Estimates from a network trained on simulations for known or invented materials (not first-principles results):

formula  space group  case  functional  remark  result
Ga0.5625In0.4375P/GaSb0.1875As0.8125 heterojunction, coherently strained to (001)-oriented InP  -  -  ML-HSE06 + SOC  this method failed a lab check  hole barrier from the first layer into the second -0.50 eV
BaGaTaO5  C2/c, #15  -  ML-r2SCAN  -  hole mass 3.08 m_e
crystalline NbTiN2/a-HfSiO4 interface  -  -  ML-r2SCAN  a learned potential made the glass  unrelaxed work of separation 1.06 J/m²
CdTa2O6 (cadmium metatantalate)  P42/mnm, #136  -  ML-DD-r2SCANH with spin-orbit coupling  -  predicted band gap 5.09 eV
BaGa2O4 (barium gallate)  Fddd, #70  K_Ba center, under the most favorable growth conditions for the defect  ML-r2SCAN with HSE06 band edges  further charges may be stable  formation energy with Fermi level in mid gap 0.60 eV
K6YZr4Bi10  P-1, #2  -  ML-r2SCAN+rVV10  -  bulk modulus 25.1 GPa
Bi (0001)/MgF2 (101)  -  -  ML-r2SCAN+rVV10 with HSE06 band edges  -  electron barrier 3.06 eV
BaCoGe2O6  Pnma  -  ML-r2SCAN+U  -  mean electron mass 0.42 m_e
Ca3LaH9  Cm, #8  -  ML-HSE06  -  predicted band gap 2.45 eV
Se0.57Ge0.26Ba0.17 glass  -  -  ML-r2SCAN+rVV10  a learned potential made the glass  Young's modulus 21.8 GPa
MnCu8(10-11)  R-3, #148  -  ML-r2SCAN  -  surface energy 1.69 J/m2
Mn2RhPd2  Cmmm  (151) surface  ML-r2SCAN  -  surface energy 1.76 J/m2
La3Y2Mg3Zn3Ag2  P-42m, #111  -  ML-r2SCAN  -  bulk modulus 51.7 GPa
Ti2Co3Al  Cmmm, #65  neutral V_Ti center, under titanium-rich conditions  ML-r2SCAN  -  defect formation energy 2.97 eV
YScAg6S6  P21/c, #14  -  ML-r2SCAN+rVV10  -  energy of formation -0.87 eV/atom
Zn0.53Al0.47O1.23 glass  -  -  ML-r2SCAN+rVV10  a learned potential made the glass  Young's modulus 110 GPa